Estimates for ideal, clean interfaces

| Formula | Method | Work of separation [J/m²] |
|---|---|---|
| β-Ta₂N(101̄0) with a fcc Cu(100) overlayer | ML-predicted r2SCAN+rVV10 | 3.52 |